Estimates, from a fitted model

Columns: ML-estimated band gap [eV]; ML-estimated characteristic Debye temperature [K]; ML-estimated temperature of fusion [K]; ML-estimated enthalpy of formation from the elements [eV per atom]
BBa2O11PrTe3 = 3.71 275 1369 -2.31
Cu6S5Cl2 = 1.42 257 902 -0.39
PbSeF = 1.66 171 887 -1.32
RbEuAsS4 = 1.57 186 974 -1.23
ZnGa4As4Te = 1.31 303 1369 -0.44
Cd$_{0.01}$Mg$_{0.99}$Cl$_{2}$ = 7.43 285 985 -2.21
cubic SnTe$_{0.99}$I$_{0.01}$ (Fm$\bar{3}$m) = 0.24 202 1058 -0.30
Ba$_{2.91}$Mg$_{0.09}$CaTa$_{2}$O$_{9}$ = 4.32 417 2368 -3.38